{"formula": "Cs2KSb", "sg": "P63/mmc", "xc": "ML-DFT-HSE06", "estimated band gap [eV]": 0.91}
{"formula": "YGd2H3O3", "sg": "Imm2, #44", "xc": "ML-DFT-HSE06", "estimated band gap [eV]": 4.41}
{"formula": "MnCa2N3", "sg": "P-1, #2", "xc": "ML-G0W0 with spin-orbit coupling", "estimated band gap [eV]": 1.57}
{"formula": "HfZrC2O8", "sg": "I-42m", "xc": "ML-DFT-HSE06", "estimated band gap [eV]": 5.34}
{"formula": "PbBiO2Br", "sg": "Cmcm", "xc": "ML-DFT-HSE06", "estimated band gap [eV]": 2.96}
{"formula": "BaHfSe3", "sg": "Cc", "xc": "ML-DFT-HSE06", "estimated band gap [eV]": 0.99}
{"formula": "AgK2CsF4", "sg": "Cmcm, #63", "xc": "ML-DFT-HSE06", "estimated band gap [eV]": 4.67}
{"formula": "PtMo4O5", "sg": "I4/m, #87", "xc": "ML-DFT-HSE06", "estimated band gap [eV]": 0.00}
{"formula": "Mg3SnTe8", "sg": "R-3", "xc": "ML-HSEsol", "estimated band gap [eV]": 0.50}
{"formula": "Pb4Te2SeS", "sg": "P2/m, #10", "xc": "ML-GW (G0W0 from r²SCAN)", "estimated band gap [eV]": 0.83}
{"formula": "GaZnAlCsAs3", "sg": "C2/m, #12", "xc": "ML-DFT-HSE06", "estimated band gap [eV]": 1.19}
{"formula": "Sb2SiSe5", "sg": "P-1, #2", "xc": "ML-DFT-HSE06", "estimated band gap [eV]": 1.69}
{"formula": "YbBeCu2TeSe3", "sg": "Pc, #7", "xc": "ML-DFT-HSE06", "estimated band gap [eV]": 0.00}
{"formula": "barium pentatitanate", "sg": "P21/c, #14", "xc": "ML-DFT-HSE06", "estimated band gap [eV]": 4.33}
{"formula": "TiMg3O3N", "sg": "P4/mmm, #123", "xc": "ML-DFT-HSE06", "estimated band gap [eV]": 0.07}
{"formula": "Al2LiRbO4", "sg": "Cmcm, #63", "xc": "ML-DFT-HSE06", "estimated band gap [eV]": 5.91}
{"formula": "In32Sc15SbO72", "sg": "P3, #143", "xc": "ML-DFT-HSE06", "estimated band gap [eV]": 1.99}
{"formula": "Cs9CdW5TcO24", "sg": "P1", "xc": "ML-GW (G0W0 from r²SCAN)", "estimated band gap [eV]": 5.70}
{"formula": "HfLaSbO5", "sg": "Cmm2, #35", "xc": "ML-DFT-HSE06", "estimated band gap [eV]": 3.77}
{"formula": "TaInSm2", "sg": "Cmcm, #63", "xc": "ML-DFT-HSE06", "remark": "4f levels left out", "estimated band gap [eV]": 0.00}
{"formula": "NaAgSnF6", "sg": "P21/c", "xc": "ML-DFT-HSE06", "estimated band gap [eV]": 3.98}
{"formula": "CaCsAsS4", "sg": "P21/m, #11", "xc": "ML-GW (G0W0 from r²SCAN)", "estimated band gap [eV]": 4.04}
{"formula": "Ga2ZnSe2", "sg": "Cm, #8", "xc": "ML-DFT-HSE06", "estimated band gap [eV]": 1.00}
{"formula": "Ag8SmLa7Te14S2", "sg": "P-1, #2", "xc": "ML-DFT-HSE06", "remark": "4f levels left out", "estimated band gap [eV]": 1.56}